- Ruddlesden–Popper BaLa2In2O7, N atom occupying an O lattice site (N_O): ML-r²SCAN with HSE06 band edges (remark: further charges may be stable) transition level ε(0/1+) measured from the VBM 1.16 eV
- K2BeSnS4 in I-4, Be on the Sn site (Be_Sn): ML-DD-RSH-CAM (remark: further charges may be stable) transition level ε(0/1+) measured from the VBM 1.32 eV
- wurtzstannite copper zinc tin sulphide, Co atom occupying a Cu lattice site (Co_Cu): ML-HSE06 hybrid DFT (remark: further charges may be stable) transition level ε(0/1+) measured from the VBM 0.97 eV
- monoclinic dibarium magnesium disilicate, missing O atom (v_O): ML-r²SCAN with HSE06 band edges (remark: further charges may be stable) transition level ε(0/1+) measured from the VBM 2.96 eV
- lanthanum orthotantalate (LaTaO4) in I41/a, missing O atom (v_O): ML-r²SCAN with HSE06 band edges (remark: further charges may be stable) transition level ε(0/1+) measured from the VBM 3.94 eV
- gallium(III) antimonide (GaSb) in F-43m, Te atom occupying a Sb lattice site (Te_Sb): ML-r²SCAN+rVV10 with HSE06 band edges (remark: further charges may be stable) transition level ε(0/1+) measured from the VBM 0.85 eV
- GeAsIr in Pa-3, O atom occupying an As lattice site (O_As): ML-HSE06 hybrid DFT (remark: further charges may be stable) transition level ε(0/1+) measured from the VBM 0.44 eV
- ScAl7N8 in Cm, missing Al atom (v_Al): ML-r²SCAN with HSE06 band edges (remark: further charges may be stable) transition level ε(0/1+) measured from the VBM 1.37 eV
- leiteite (zinc metaarsenite), H interstitial (H_i): ML-DD-RSH-CAM (remark: further charges may be stable) transition level ε(0/1+) measured from the VBM 4.26 eV
- LiNbO3 in Cmcm, Li on Nb's site: ML-r²SCAN with HSE06 band edges (remark: further charges may be stable) transition level ε(0/1+) measured from the VBM 1.34 eV
- Mg3Al4O9 in P-1, missing O atom (v_O): ML-HSE06 hybrid DFT (remark: further charges may be stable) transition level ε(0/1+) measured from the VBM 3.97 eV
- BiScO4 in Cmmm, interstitial H: ML-HSE06 hybrid DFT (remark: further charges may be stable) transition level ε(0/1+) measured from the VBM 1.74 eV
- Sr8TiSi2O14 in C2, missing O atom (v_O): ML-r²SCAN with HSE06 band edges (remark: further charges may be stable) transition level ε(0/1+) measured from the VBM 4.13 eV
- Na2Mg2(SO4)3 in Pbcn, O self-interstitial (O_i): ML-r²SCAN with HSE06 band edges (remark: further charges may be stable) transition level ε(0/1+) measured from the VBM 1.59 eV
- lithium rubidium molybdate (RbLiMoO4) in Cc, H interstitial (H_i): ML-HSE06 hybrid DFT (remark: further charges may be stable) transition level ε(0/1+) measured from the VBM 4.13 eV
- ZnSiMn3 in P-31m, Mn vacancy: ML-DD-RSH-CAM (remark: further charges may be stable) transition level ε(0/1+) measured from the VBM 0.43 eV
- Al2SbP in P-4m2, P on Al's site: ML-DD-RSH-CAM (remark: further charges may be stable) transition level ε(0/1+) measured from the VBM 0.87 eV
- potassium calcium trifluoride (KCaF3) in Pnma, missing F atom (v_F): ML-HSE06 hybrid DFT (remark: further charges may be stable) transition level ε(0/1+) measured from the VBM 7.15 eV
- Rb2CdSiTe2S2 in Fmm2, Al atom occupying a Cd lattice site (Al_Cd): ML-DD-RSH-CAM (remark: further charges may be stable) transition level ε(0/1+) measured from the VBM 2.52 eV
- potassium hydrogen fluoride (KHF2) in I4/mcm, Ca atom occupying a K lattice site (Ca_K): ML-r²SCAN with HSE06 band edges (remark: further charges may be stable) transition level ε(0/1+) measured from the VBM 8.37 eV
- WO3 in P-1, interstitial H: ML-r²SCAN with HSE06 band edges (remark: further charges may be stable) transition level ε(0/1+) measured from the VBM 2.96 eV
- magnesium tin nitride (MgSnN2) in I-42d, C atom occupying a N lattice site (C_N): ML-r²SCAN with HSE06 band edges (remark: further charges may be stable) transition level ε(0/1+) measured from the VBM 0.61 eV
- MgMn2(PO4)2 in C2/c, O self-interstitial (O_i): ML-HSE06 hybrid DFT (remark: further charges may be stable) transition level ε(0/1+) measured from the VBM 0.84 eV
- Ca2MgAs2 in Cmc21, Eu atom occupying a Ca lattice site (Eu_Ca): ML-r²SCAN+rVV10 with HSE06 band edges (remark: further charges may be stable) transition level ε(0/1+) measured from the VBM 0.39 eV
- ZnIn4P4Te in R3m, In vacancy: ML-HSE06 hybrid DFT (remark: further charges may be stable) transition level ε(0/1+) measured from the VBM 0.49 eV
- V2WO8 in Cm, Br atom occupying an O lattice site (Br_O): ML-r²SCAN with HSE06 band edges (remark: further charges may be stable) transition level ε(0/1+) measured from the VBM 2.28 eV
- RbH in Fm-3m, Mg on Rb's site: ML-HSE06 hybrid DFT (remark: further charges may be stable) transition level ε(0/1+) measured from the VBM 3.47 eV
- Hg4BeSe5 in I-4, Li atom occupying a Be lattice site (Li_Be): ML-HSE06 hybrid DFT (remark: further charges may be stable) transition level ε(0/1+) measured from the VBM 0.01 eV
- hafnium titanate (HfTiO4) in P-1, Hf self-interstitial (Hf_i): ML-DD-RSH-CAM (remark: further charges may be stable) transition level ε(0/1+) measured from the VBM 5.13 eV
- barium dimolybdate (BaMo2O7) in P-1, H interstitial (H_i): ML-r²SCAN with HSE06 band edges (remark: further charges may be stable) transition level ε(0/1+) measured from the VBM 3.18 eV
- TlLaP2S6 in P21/c, F on S's site: ML-HSE06 hybrid DFT (remark: further charges may be stable) transition level ε(0/1+) measured from the VBM 1.76 eV
- Li3NbSe2S2 in Cmm2, H interstitial (H_i): ML-HSE06 hybrid DFT (remark: further charges may be stable) transition level ε(0/1+) measured from the VBM 1.85 eV